Machine-learning estimates, not calculations

formula  theory  work of separation per unit area [J/m²]
I4$_{1}$md TaP (001)/P$\bar{3}$m1 Co$_{2}$AlSi$_{2}$ (0001) junction  ML-estimated r²SCAN+rVV10  4.82